# A fitted model's guesses (not first-principles results)

At the ML-r2SCAN+rVV10 level, C₆H₁₀KN₂O₆S (P1̄) shows a me* of 10.2 m0.

At the ML-r2SCAN+rVV10 level, C8H2Mg2S6 (R-3) shows a me* of 3.0 m0.

According to ML-r²SCAN, CuAsN₂ (I4̄2d) has a me* of 0.211 m0.

At the ML-r²SCAN level, BaCa₂Ga₂O₆ (I4/mmm) shows a me* of 0.42 m0.